Surrogate-model predictions

ScS(100)/Mg(10-10) / ML-estimated r²SCAN+rVV10 / work of interfacial separation: 0.8 J/m2